junction between KTaO$_{3}$ and Ba$_{0.5}$Sr$_{0.5}$Sn$_{0.25}$Ti$_{0.75}$O$_{3}$ on a (001) SrTiO$_{3}$ substrate / an ML model of a dielectric-dependent hybrid + SOC (remark: this method failed a lab check) / valence band offset (first layer relative to the second layer): -0.29 eV
SrTiO3/SrTiO3 on Ba0.5Ca0.5SnO3(001) / an ML model of a dielectric-dependent hybrid + SOC (remark: this method failed a lab check) / valence band offset (first layer relative to the second layer): 0.02 eV
junction between β-Al$_{0.75}$In$_{0.5}$Ga$_{0.75}$O$_{3}$ and β-Al$_{1.25}$In$_{0.5}$Ga$_{0.25}$O$_{3}$ on a (010) β-Al$_{0.25}$In$_{0.5}$Ga$_{1.25}$O$_{3}$ substrate / an ML model of a dielectric-dependent hybrid + SOC (remark: this method failed a lab check) / valence band offset (first layer relative to the second layer): 0.16 eV
junction between PbTi$_{0.5}$Sn$_{0.5}$O$_{3}$ and SrHfO$_{3}$ on a (001) SrTiO$_{3}$ substrate / an ML model of a dielectric-dependent hybrid + SOC (remark: this method failed a lab check) / valence band offset (first layer relative to the second layer): 1.21 eV
junction between NaTaO$_{3}$ and LaYO$_{3}$ on a (001) BaSn$_{0.5}$Ti$_{0.5}$O$_{3}$ substrate / an ML model of a dielectric-dependent hybrid + SOC (remark: this method failed a lab check) / valence band offset (first layer relative to the second layer): 0.07 eV
junction between β-Al$_{1.5}$In$_{0.25}$Ga$_{0.25}$O$_{3}$ and β-Ga$_{0.75}$Al$_{1.25}$O$_{3}$ on a (−201) β-Al$_{0.75}$Ga$_{1.25}$O$_{3}$ substrate / an ML model of a dielectric-dependent hybrid + SOC (remark: this method failed a lab check) / valence band offset (first layer relative to the second layer): 0.19 eV
junction between SrHfO$_{3}$ and BiLu$_{0.75}$Sc$_{0.25}$O$_{3}$ on a (001) Ba$_{0.5}$Pb$_{0.5}$TiO$_{3}$ substrate / an ML model of a dielectric-dependent hybrid + SOC (remark: this method failed a lab check) / valence band offset (first layer relative to the second layer): -1.42 eV
β-Al1.25In0.5Ga0.25O3/β-Ga2O3 on β-Al0.25Ga1.75O3(010) / an ML model of a dielectric-dependent hybrid + SOC (remark: this method failed a lab check) / valence band offset (first layer relative to the second layer): -0.12 eV
La0.5Bi0.5InO3/PbHf0.25Ti0.75O3 on PbSnO3(001) / an ML model of a dielectric-dependent hybrid + SOC (remark: this method failed a lab check) / valence band offset (first layer relative to the second layer): -0.28 eV
junction between PbTi$_{0.5}$Zr$_{0.5}$O$_{3}$ and PbSnO$_{3}$ on a (001) SrTiO$_{3}$ substrate / an ML model of a dielectric-dependent hybrid + SOC (remark: this method failed a lab check) / valence band offset (first layer relative to the second layer): 0.48 eV
junction between AgNbO$_{3}$ and KNbO$_{3}$ on a (001) K$_{0.5}$Ag$_{0.5}$NbO$_{3}$ substrate / an ML model of a dielectric-dependent hybrid + SOC (remark: this method failed a lab check) / valence band offset (first layer relative to the second layer): 0.67 eV
β-Al0.25In0.25Ga1.5O3/β-Al0.75Ga1.25O3 on β-Al0.25Ga1.75O3(001) / an ML model of a dielectric-dependent hybrid + SOC (remark: this method failed a lab check) / valence band offset (first layer relative to the second layer): 0.07 eV
NaTa0.5Nb0.5O3/SrZr0.5Hf0.5O3 on KNbO3(001) / an ML model of a dielectric-dependent hybrid + SOC (remark: this method failed a lab check) / valence band offset (first layer relative to the second layer): 0.44 eV
junction between LaScO$_{3}$ and PbSnO$_{3}$ on a (001) KTaO$_{3}$ substrate / an ML model of a dielectric-dependent hybrid + SOC (remark: this method failed a lab check) / valence band offset (first layer relative to the second layer): -0.50 eV
junction between β-Ga$_{1.25}$Al$_{0.75}$O$_{3}$ and β-Al$_{1.5}$In$_{0.25}$Ga$_{0.25}$O$_{3}$ on a (010) β-AlGaO$_{3}$ substrate / an ML model of a dielectric-dependent hybrid + SOC (remark: this method failed a lab check) / valence band offset (first layer relative to the second layer): 0.21 eV
junction between SrHf$_{0.5}$Zr$_{0.5}$O$_{3}$ and Pb$_{0.5}$Ba$_{0.5}$HfO$_{3}$ on a (001) SrTiO$_{3}$ substrate / an ML model of a dielectric-dependent hybrid + SOC (remark: this method failed a lab check) / valence band offset (first layer relative to the second layer): -0.95 eV